Estimated by a model fitted to DFT

Calculations on substitutional germanium on the carbon sublattice next to interstitial carbon in 4H-SiC with estimated HSE06 (remark: shallow levels aren't counted) yield a (-1/-2) level measured from the valence band maximum of 2.96 eV.
With estimated HSE06, we obtain for a Ga atom occupying an As site paired with Sc on the Ga site in zinc-blende GaAs a binding energy in the neutral charge state of 0.32 eV.
Calculations on one S atom in place of a host O atom immediately neighbouring a single Fe atom replacing Hf in monoclinic HfO2 with estimated HSE06 (remark: shallow levels aren't counted) yield a +1/-1 thermodynamic level (from VBM) of 2.37 eV.
Calculations on the Ta_Al-Na_i pair in θ-Al2O3 with estimated HSE06 (remark: shallow levels aren't counted) yield a depth of the 0/-1 level below the CBM of 0.77 eV.
Calculations on a nearest-neighbor pair of palladium at a silicon site and indium replacing a silicon atom in diamond cubic Si with estimated HSE06 (remark: shallow levels aren't counted) yield a transition level above valence band (0/-1) of 0.76 eV.
Calculations on Be on Zr's site next to Li on Zr's site in m-ZrO2 with surrogate HSE06 yield a neutral-state association energy of 1.53 eV.
With ML-HSE06, we obtain for the Br-on-N substitution paired with a single Fe atom replacing Ga at nearest-neighbour distance in wurtzite GaN a binding energy (positive if they attract) (Fermi level at the conduction band's bottom) of 1.11 eV.